# Output of a DFT surrogate for real and hypothetical materials

[ML-DFT (r2SCAN)] Cl in Pd at 400 K: free energy of solute segregation to grain boundaries = -0.91 eV
[ML-DFT (r2SCAN)] Ag alloyed with I (T = 550 K): free energy of solute segregation to grain boundaries = -0.64 eV
[ML-DFT (r2SCAN)] Pt alloyed with C (T = 550 K): free energy of solute segregation to grain boundaries = -0.36 eV
[ML-DFT (r2SCAN)] W alloyed with Hg (T = 600 K): free energy of solute segregation to grain boundaries = -1.77 eV
[ML-DFT (r2SCAN)] W alloyed with Ge (T = 600 K): free energy of solute segregation to grain boundaries = -1.51 eV
[ML-DFT (r2SCAN)] Tl in Cu at 450 K: free energy of solute segregation to grain boundaries = -0.76 eV
[ML-DFT (r2SCAN)] Ag alloyed with Hf (T = 750 K): free energy of solute segregation to grain boundaries = -0.08 eV
[ML-DFT (r2SCAN)] Pd alloyed with K (T = 550 K): free energy of solute segregation to grain boundaries = -0.98 eV
[ML-DFT (r2SCAN)] Cu alloyed with S (T = 700 K): free energy of solute segregation to grain boundaries = -0.96 eV
[ML-DFT (r2SCAN)] Sc in Cu at 750 K: free energy of solute segregation to grain boundaries = -0.79 eV
[ML-DFT (r2SCAN)] W alloyed with B (T = 400 K): free energy of solute segregation to grain boundaries = -3.41 eV
[ML-DFT (r2SCAN)] Ni alloyed with Cd (T = 600 K): free energy of solute segregation to grain boundaries = -0.73 eV
[ML-DFT (r2SCAN)] Al alloyed with Au (T = 800 K): free energy of solute segregation to grain boundaries = -0.43 eV
[ML-DFT (r2SCAN)] W alloyed with K (T = 750 K): free energy of solute segregation to grain boundaries = -2.70 eV
[ML-DFT (r2SCAN)] Pt alloyed with I (T = 750 K): free energy of solute segregation to grain boundaries = -0.99 eV
[ML-DFT (r2SCAN)] Al alloyed with Ru (T = 400 K): free energy of solute segregation to grain boundaries = -0.49 eV
[ML-DFT (r2SCAN)] Rh alloyed with Na (T = 600 K): free energy of solute segregation to grain boundaries = -0.75 eV
[ML-DFT (r2SCAN)] Ag alloyed with Pb (T = 450 K): free energy of solute segregation to grain boundaries = -0.33 eV
[ML-DFT (r2SCAN)] Re in W at 900 K: free energy of solute segregation to grain boundaries = -0.53 eV
[ML-DFT (r2SCAN)] W alloyed with B (T = 500 K): free energy of solute segregation to grain boundaries = -3.41 eV
[ML-DFT (r2SCAN)] Al in Ta at 400 K: free energy of solute segregation to grain boundaries = -0.58 eV
[ML-DFT (r2SCAN)] W alloyed with Tl (T = 450 K): free energy of solute segregation to grain boundaries = -1.90 eV
[ML-DFT (r2SCAN)] F in Co at 800 K: free energy of solute segregation to grain boundaries = -1.25 eV
[ML-DFT (r2SCAN)] Rh alloyed with Ti (T = 800 K): free energy of solute segregation to grain boundaries = -0.15 eV
[ML-DFT (r2SCAN)] Ir alloyed with Ga (T = 600 K): free energy of solute segregation to grain boundaries = -0.43 eV
[ML-DFT (r2SCAN)] Ti alloyed with Tl (T = 700 K): free energy of solute segregation to grain boundaries = -0.33 eV
[ML-DFT (r2SCAN)] V in hcp Co at 900 K: free energy of solute segregation to grain boundaries = -0.15 eV
[ML-DFT (r2SCAN)] N in Ir at 600 K: free energy of solute segregation to grain boundaries = -1.17 eV
[ML-DFT (r2SCAN)] Mg in Ti at 450 K: free energy of solute segregation to grain boundaries = -0.17 eV
[ML-DFT (r2SCAN)] Au alloyed with Cl (T = 650 K): free energy of solute segregation to grain boundaries = -0.52 eV
[ML-DFT (r2SCAN)] O in Co at 550 K: free energy of solute segregation to grain boundaries = -1.04 eV
[ML-DFT (r2SCAN)] Nb in Ir at 600 K: free energy of solute segregation to grain boundaries = -0.33 eV